Estimates, from a fitted model

Columns: ML-estimated energy of formation [eV/atom]; ML-estimated volume per atom V₀ [Å³]
K₂ThF₆: -3.86, 15.72
Ti₂ThSe₆: -1.42, 23.7
Pu₂Al₃Ge₃Ir₆: -0.80, 16.48
Np₃S₄: -1.94, 21.7
SrPuO₃: -3.45, 15.48
Pu₄.₂₅Y₀.₇₅P₃: -1.23, 22.5
PuCu₅: -0.10, 14.87
CdPuS3: -1.43, 22.9